| Crystal | Symmetry | Functional | Imaginary dielectric function ε_2 (interband only) at 1.25 eV |
|---|---|---|---|
| Ti2TaAu3 | P4/mmm | ML-DFT-r2SCAN | 23 |
| La3YMg | C2/m, No. 12 | ML-DFT-r2SCAN | 40 |